ML-r2SCAN+rVV10 gives hexagonal KY2InSe4 (P-6m2) a distance to the next conduction band of 0.13 eV.
ML-r²SCAN gives trigonal KNaPtF6 (P-31c) a distance to the next conduction band of 0.00 eV.
ML-r²SCAN gives orthorhombic ZnAlP3 (Pnn2) a distance to the next conduction band of 0.06 eV.
ML-r²SCAN gives trigonal CsRh(SeO4)2 (P-3) a distance to the next conduction band of 0.15 eV.
ML-r²SCAN gives AgCa12Si4O18(SO4)2F (R-3m) a distance to the next conduction band of 0.92 eV.
ML-r2SCAN+rVV10 predicts that C16H12N2OSe (P-1) has a distance to the next conduction band of 0.07 eV.
ML-r²SCAN predicts that tetragonal ordered CuIn0.5Al0.5S2 (I-42m) has a distance to the next conduction band of 1.42 eV.
ML-r²SCAN gives orthorhombic SrH2Cl4 (Fdd2) a distance to the next conduction band of 0.43 eV.
ML-r²SCAN gives orthorhombic Bi2O2(SO4) (Pnnm) a distance to the next conduction band of 0.08 eV.
ML-r²SCAN predicts that orthorhombic TiZr2O6 (Pbca) has a distance to the next conduction band of 0.01 eV.
ML-r²SCAN gives orthorhombic MgGe2O2(SbO4)2 (Fdd2) a distance to the next conduction band of 2.27 eV.
ML-r2SCAN+rVV10 gives monoclinic RbKTiSe3 (C2/m) a distance to the next conduction band of 0.21 eV.
ML-r²SCAN gives tetragonal MgSiN2 (I-4) a distance to the next conduction band of 1.23 eV.
ML-r2SCAN+rVV10 predicts that monoclinic Ba2Ti9Pt3Pb8Se34 (Cc) has a distance to the next conduction band of 0.04 eV.
ML-r²SCAN gives MgZnTe2 (Pmc21) a distance to the next conduction band of 0.31 eV.
ML-r2SCAN+rVV10 predicts that monoclinic CBr4 (P2_1/c) has a distance to the next conduction band of 0.00 eV.
ML-r²SCAN predicts that Na2SrSnO4 (I-42m) has a distance to the next conduction band of 3.78 eV.
ML-r2SCAN+rVV10 predicts that monoclinic CdBiTeP (Cc) has a distance to the next conduction band of 0.45 eV.
ML-r2SCAN+rVV10 gives Cs3FeP2 (Ibam) a distance to the next conduction band of 0.14 eV.
ML-r²SCAN predicts that BaIn2Si3O10 (P21/m) has a distance to the next conduction band of 1.22 eV.
ML-r²SCAN predicts that triclinic Sr2Ca6Ag2WN8 (P1) has a distance to the next conduction band of 0.38 eV.
ML-r2SCAN+rVV10 predicts that monoclinic C11H12N4 (C2/c) has a distance to the next conduction band of 0.01 eV.
ML-r2SCAN+rVV10 gives orthorhombic CsY2Ag3S5 (Cmcm) a distance to the next conduction band of 0.20 eV.
ML-r²SCAN gives rhombohedral ordered Cs0.5Li0.5GaH4 (R-3) a distance to the next conduction band of 0.45 eV.